# Surrogate-model predictions (not simulated directly)

Compound; Functional; Remark; Density [g/cm³]
Al0.46Sr0.3Hf0.24O0.8N0.45 glass; ML-r2SCAN+rVV10; a learned potential made the glass; 5.24
amorphous Ge46Ta33W21 oxide; ML-r2SCAN+rVV10; a learned potential made the glass; 5.35
Ta2O5-HfO2 glass (38.7 mol% HfO2, balance Ta2O5); ML-r2SCAN+rVV10; a learned potential made the glass; 7.95
SiO2-Y2O3-P2O5 glass (24.7 mol% Y2O3 and 5.2 mol% P2O5, balance SiO2); ML-r2SCAN+rVV10; a learned potential made the glass; 3.51
In2O3-SnO2-HfO2 glass (31.6 mol% In2O3 and 21.1 mol% HfO2, balance SnO2); ML-r2SCAN+rVV10; a learned potential made the glass; 7.20
Te65Se17Ge12Si6 glass; ML-r2SCAN+rVV10; a learned potential made the glass; 5.08
Te64Ge25Se11 glass; ML-r2SCAN+rVV10; a learned potential made the glass; 5.25
Ge33Te29Se20Sb18 glass; ML-r2SCAN+rVV10; a learned potential made the glass; 5.40
Ba34Se31S26Sb9 glass; ML-r2SCAN+rVV10; a learned potential made the glass; 4.90
In2O3-ZnO-Al2O3 glass (37.4 mol% ZnO and 16.3 mol% Al2O3, balance In2O3); ML-r2SCAN+rVV10; a learned potential made the glass; 5.96
amorphous Si84Al16 oxynitride with 50% N; ML-r2SCAN+rVV10; a learned potential made the glass; 2.81
amorphous Ni55Si45 oxynitride with 22% N; ML-r2SCAN+rVV10; a learned potential made the glass; 3.76